Estimates, from a fitted model

Columns: ML-estimated band gap [electron volts]; ML-estimated modulus of compression [gigapascals]
Bi4N3IO4 is 1.55, 64
HgICl is 3.11, 13
Mg0.485Fe0.485Ga1.98O4 is 3.02, 190
Li2La2Ge2PtS9 is 2.17, 53
SrMgSnSe3.85S0.15 (Fdd2, no. 43) is 2.04, 34
Ag2GeS2Se0.92Te0.08 is 1.66, 50
V3Bi(CdO4)3 is 2.67, 100
SnSe0.84S0.16 is 0.88, 34